Q: What does an ML model of a dielectric-dependent hybrid + SOC give for BiAlxSc1−xO3 (x = 0.5)/Sr0.5Ca0.5Zr0.5Hf0.5O3 on BaTiO3(001) (remark: this method failed a lab check)?
A: The hole barrier from the first layer into the second is 1.18 eV.